These calculated values have been blurred a little, so none is exact

- alpha-alumina, defect pair of a substitutional hafnium impurity at the aluminum site and a substitutional zinc impurity at the aluminum site: approximate hybrid DFT (HSE06) pair binding energy (positive if bound) for Hf_Al (q = +1) + Zn_Al (q = 0) -> (Hf_Al–Zn_Al) (q = +1) 0.48 eV
- o-hafnium oxide (Pca2_1, No. 29), hafnium–oxygen divacancy: approximate hybrid DFT (HSE06) (remark: v_Hf–v_O(-4) may not be converged; v_Hf(-4) may not be converged; v_Hf can rearrange into a lower defect) pair binding energy (positive if bound) for V_Hf (q = -4) + V_O (q = 0) -> (V_Hf–V_O) (q = -4) 0.85 eV
- wurtzite gallium nitride (P6_3mc, No. 186), defect pair of a substitutional beryllium impurity at the gallium site and fluorine in an interstitial position: approximate hybrid DFT (HSE06) (remark: Be_Ga–F_i can rearrange into a lower defect; F_i can rearrange into a lower defect) pair binding energy (positive if bound) for neutral defects 3.08 eV
- IGZO (InGaZnO4) (P2/m, No. 10), defect pair of a substitutional tin impurity at the gallium site and a substitutional tungsten impurity at the indium site, chemically ordered alloy: approximate hybrid DFT (HSE06) (remark: Sn_Ga–W_In(+2) can rearrange into a lower defect) pair binding energy (positive if bound) for neutral defects 0.17 eV
- rutile germanium dioxide, defect pair of a substitutional fluorine impurity at the oxygen site and a substitutional nitrogen impurity at the oxygen site: approximate hybrid DFT (HSE06) (remark: F_O–N_O(+6) may not be converged; the host may rearrange around F_O–N_O(+6); N_O(+5) can rearrange into a lower defect; N_O(+5) may not be converged; the host may rearrange around N_O(+5)) pair binding energy (positive if bound) for Fermi level at the valence band maximum -1.35 eV
- monoclinic ZrO2 (P21/c), F on O's site next to Ga on Zr's site: approximate hybrid DFT (HSE06) pair binding energy (positive if bound) for F_O (q = +1) + Ga_Zr (q = -1) -> (F_O–Ga_Zr) (q = 0) 0.16 eV
- beta-gallium oxide, defect pair of a substitutional indium impurity at the gallium site and a substitutional nitrogen impurity at the oxygen site: approximate hybrid DFT (HSE06) (remark: In_Ga–N_O(+5) can rearrange into a lower defect; the host may rearrange around In_Ga–N_O(+5); In_Ga–N_O(+5) may not be converged) pair binding energy (positive if bound) for Fermi level at the host's own trapped hole's level -1.9 eV
- diamond cubic silicon, defect pair of germanium on a lattice site and tellurium on a lattice site: approximate hybrid DFT (HSE06) pair binding energy (positive if bound) for Ge_Si (q = 0) + Te_Si (q = 0) -> (Ge_Si–Te_Si) (q = 0) 0.63 eV
- bixbyite indium oxide, defect pair of a substitutional carbon impurity at the oxygen site and a substitutional carbon impurity at the oxygen site: approximate hybrid DFT (HSE06) (remark: a level of C_O–C_O may be missing) pair binding energy (positive if bound) for neutral defects 5.33 eV
- ordered Hf0.5Zr0.5O2 (Pc, No. 7), defect pair of a substitutional aluminum impurity at the zirconium site and a substitutional strontium impurity at the hafnium site, chemically ordered alloy: approximate hybrid DFT (HSE06) (remark: the host may rearrange around Al_Zr–Sr_Hf(-1)) pair binding energy (positive if bound) for Al_Zr (q = -1) + Sr_Hf (q = 0) -> (Al_Zr–Sr_Hf) (q = -1) 0.81 eV
- tetragonal strontium titanate (I4/mcm, No. 140), defect pair of a substitutional fluorine impurity at the oxygen site and a substitutional lanthanum impurity at the strontium site: approximate hybrid DFT (HSE06) (remark: sensitive to the host's soft mode; the perfect host can distort, which the reference lacks) pair binding energy (positive if bound) for neutral defects -0.32 eV
- 2H-tungsten disulfide (P6_3/mmc, No. 194), defect pair of a substitutional carbon impurity at the sulfur site and a substitutional molybdenum impurity at the tungsten site: approximate hybrid DFT (HSE06) pair binding energy (positive if bound) for C_S (q = -1) + Mo_W (q = 0) -> (C_S–Mo_W) (q = -1) -0.43 eV
- rutile TiO2 (P42/mnm), Nb on Ti's site next to a vacancy of O: approximate hybrid DFT (HSE06) (remark: sensitive to the host's soft mode; Nb_Ti–v_O(+3) may not be converged) pair binding energy (positive if bound) for Fermi level in the middle of the gap 0.2 eV
- rhombohedral LaAlO3 (R-3c), Sr on La's site next to a vacancy of Al: approximate hybrid DFT (HSE06) pair binding energy (positive if bound) for Fermi level in the middle of the gap -0.57 eV
- zircon-type ZrSiO4, defect pair of a substitutional fluorine impurity at the oxygen site and a substitutional nitrogen impurity at the oxygen site: approximate hybrid DFT (HSE06) pair binding energy (positive if bound) for neutral defects 3.92 eV
- A-lanthanum oxide, defect pair of a substitutional yttrium impurity at the lanthanum site and interstitial oxygen: approximate hybrid DFT (HSE06) (remark: the host may rearrange around O_i(+2)) pair binding energy (positive if bound) for Y_La (q = 0) + O_i (q = +2) -> (Y_La–O_i) (q = +2) 1.25 eV
- zinc blende Si0.5Ge0.5, defect pair of a substitutional arsenic impurity at the silicon site and a substitutional boron impurity at the germanium site, chemically ordered alloy: approximate hybrid DFT (HSE06) pair binding energy (positive if bound) for As_Si (q = +1) + B_Ge (q = -1) -> (As_Si–B_Ge) (q = 0) 0.75 eV
- 4H-silicon carbide, defect pair of carbon on the silicon site and nitrogen in an interstitial position: approximate hybrid DFT (HSE06) (remark: the host may rearrange around C_Si–N_i(+3); C_Si–N_i can rearrange into a lower defect; N_i can rearrange into a lower defect) pair binding energy (positive if bound) for C_Si (q = 0) + N_i (q = +2) + h⁺ -> (C_Si–N_i) (q = +3) 3.8 eV
- wurtzite aluminum nitride, defect pair of a substitutional sulfur impurity at the nitrogen site and a substitutional yttrium impurity at the aluminum site: approximate hybrid DFT (HSE06) pair binding energy (positive if bound) for S_N (q = 0) + Y_Al (q = 0) -> (S_N–Y_Al) (q = 0) 0.15 eV
- β-Si3N4 (P63/m), B on Si's site next to C on N's site: approximate hybrid DFT (HSE06) pair binding energy (positive if bound) for B_Si (q = 0) + C_N (q = +1) + h⁺ -> (B_Si–C_N) (q = +2) 1.03 eV
- ZnTe (F-43m), vacancy of Te next to a vacancy of Te: approximate hybrid DFT (HSE06) (remark: v_Te–v_Te can rearrange into a lower defect; v_Te can rearrange into a lower defect) pair binding energy (positive if bound) for neutral defects 0.28 eV
- wurtzite zinc oxide (P6_3mc, No. 186), defect pair of a substitutional sodium impurity at the zinc site and a substitutional sulfur impurity at the oxygen site: approximate hybrid DFT (HSE06) (remark: a level of Na_Zn may be missing) pair binding energy (positive if bound) for Na_Zn (q = -1) + S_O (q = 0) -> (Na_Zn–S_O) (q = -1) 0.02 eV
- α-quartz SiO2 (P3221), P on Si's site next to a vacancy of Si: approximate hybrid DFT (HSE06) (remark: P_Si–v_Si(-1) has rearranged away from the named sites; the host may rearrange around P_Si–v_Si(-1); the host may rearrange around v_Si(-2)) pair binding energy (positive if bound) for P_Si (q = +1) + V_Si (q = -2) -> (P_Si–V_Si) (q = -1) 3.78 eV
- ZB indium phosphide, defect pair of a substitutional oxygen impurity at the phosphorus site and a vacancy on the phosphorus sublattice: approximate hybrid DFT (HSE06) (remark: the host may rearrange around O_P–v_P(0)) pair binding energy (positive if bound) for neutral defects 0.59 eV